# Properties predicted by machine learning for real and hypothetical materials (not simulated directly)

Q: What does ML-r²SCAN+U give for NaSiP2O8 in P21/m, no. 11 (T/K = 300)?
A: The heat-capacity-weighted anharmonic phonon linewidth as a percentage of frequency is 3.11.

Task: estimate the ML-DFT (r2SCAN) result for HfPd7P2O2 in I4/mmm, no. 139.
Answer: imaginary part of the dielectric constant at a wavelength of 633 nm 23.9

Task: estimate the ML-r²SCAN+rVV10 result for C9H10ClCuNO3P in P-1.
Answer: Poisson ratio 0.317

Q: What does ML-DFT (r2SCAN) give for Ru4CaSb12 in Im-3, no. 204?
A: The wavelength of the dip in reflectivity is 593 nm.

Task: estimate the ML-r²SCAN+rVV10 result for non-crystalline Nb0.59La0.21Si0.2O2.19 (remark: a learned potential made the glass).
Answer: average nearest-neighbor bond length 2.070 Å

Q: What does ML-r²SCAN+U give for Ni2Bi2O5 in C2/m, no. 12 (T/K = 300)?
A: The isochoric heat capacity per unit volume is 2.56 MJ/(m³ K).

Q: What does ML-HSE06 + SOC give for the Ga0.75In0.25Sb/Al0.3125In0.6875As heterojunction on GaAs0.5Sb0.5(001)?
A: The predicted Eg(In0.6875Al0.3125As) is 1.01 eV.

Task: estimate the ML-DFT (r2SCAN) result for Sn6Pd2Pt in P-3m1, no. 164.
Answer: reflectivity (450 nm) 63.4 %